Q: What does ML-r2SCAN give for VNi2Ga on top of 3C-SiC(001)?
A: The interfacial energy is 1.44 J/m².

Q: What does ML-r²SCAN+rVV10 with HSE06 band edges give for Ca on Ba's site in Ba3Sr3Sb2N2 (P63/mmc) (remark: further charges may be stable)?
A: The charge-state transition level (0/−) referenced to the VBM is 1.63 eV.